Properties predicted by machine learning for real and hypothetical materials (not first-principles results):

According to ML-r²SCAN, GaAlSrTeS6 (No. 29) has an electron density of states mass of 2.20 m_e.
At the ML-r²SCAN level, SrMg2TeO6 (No. 12) shows an electron density of states mass of 0.50 m_e.
At the ML-r²SCAN+rVV10 level, C24H30N8O6S2 (No. 2) shows an electron density of states mass of 7.3 m_e.
According to ML-r²SCAN, ZnTm2Se4 (No. 62) has an electron density of states mass of 0.91 m_e.
At the ML-HSE06+SOC level, ordered Hg0.5Cd0.5Te (No. 156) shows an electron density of states mass of 0.048 m_e.
At the ML-r²SCAN+rVV10 level, PaHTeS (No. 160) shows an electron density of states mass of 13.6 m_e.
At the ML-r²SCAN+rVV10 level, Ba5Sb2OS (No. 36) shows an electron density of states mass of 0.51 m_e.
At the ML-r²SCAN+U level, MnSbF4 (No. 141) shows an electron density of states mass of 1.92 m_e.
According to ML-r²SCAN+U+rVV10, ZnMn5Cl12 (C2/m) has an electron density of states mass of 2.64 m_e.
At the ML-r²SCAN level, InHgKF6 (No. 163) shows an electron density of states mass of 0.69 m_e.
According to ML-r²SCAN, Cd2Ta2O7 (C2/m) has an electron density of states mass of 0.48 m_e.
According to ML-r²SCAN, Sr4N2HBr (R-3m) has an electron density of states mass of 1.99 m_e.
At the ML-r²SCAN level, GaInVPaO8 (No. 2) shows an electron density of states mass of 14.0 m_e.
According to ML-r²SCAN, KCu2BiO4 (C2/m) has an electron density of states mass of 4.8 m_e.
At the ML-r²SCAN+U+rVV10 level, VBa2Cl6 (No. 12) shows an electron density of states mass of 5.1 m_e.
At the ML-r²SCAN+rVV10 level, ordered SrSe0.5S0.5 (No. 129) shows an electron density of states mass of 0.89 m_e.